Rough figures, taken from calculations and perturbed at random

monoclinic ZrO2 in P21/c, #14, F_O–Hf_Zr pair / approximate HSE06 / pair binding energy ((F_O–Hf_Zr)^0 from F_O^0 + Hf_Zr^0, positive means attraction): -0.35 eV
HfSiO4 in I41/amd, #141, P_Si–Y_Hf pair / approximate HSE06 (remark: some electrons of P_Si–Y_Hf(-4) may be the host's own; P_Si–Y_Hf(-4) may not be converged; some electrons of P_Si(-5) may be the host's own; P_Si(-5) may not be converged) / pair binding energy (n-type limit, E_F = E_c, positive means attraction): -1.39 eV
Si-I, Ga_Si–Zn_Si pair / approximate HSE06 / pair binding energy ((Ga_Si–Zn_Si)^1- from Ga_Si^1- + Zn_Si^0, positive means attraction): 0.99 eV
B3 AlAs, O_As–O_As pair / approximate HSE06 / pair binding energy ((O_As–O_As)^2+ from O_As^1+ + O_As^1+, positive means attraction): -0.07 eV
2H-WS2, Nb_W–H_i pair / approximate HSE06 / pair binding energy (neutral pair from neutral constituents, positive means attraction): 1.88 eV
rhombohedral perovskite LaAlO3, Hf_Al–N_O pair / approximate HSE06 (remark: Hf_Al–N_O(+5) is lower with its parts further apart; Hf_Al–N_O(+5) may not be converged) / pair binding energy ((Hf_Al–N_O)^5+ from Hf_Al^1+ + N_O^4+, positive means attraction): -0.58 eV
zinc-blende InP, Si_In–V_P pair / approximate HSE06 / pair binding energy ((Si_In–V_P)^1+ from Si_In^1+ + V_P^0, positive means attraction): 0.16 eV
alpha-quartz SiO2 in P3221, #154, B_Si–K_i pair / approximate HSE06 / pair binding energy (neutral pair from neutral constituents, positive means attraction): 7.22 eV